Estimates, from a fitted model

The ML-estimated room-temperature thermal conductivity of IF (iodine monofluoride) (room temperature) is 0.0070 W/(cm K).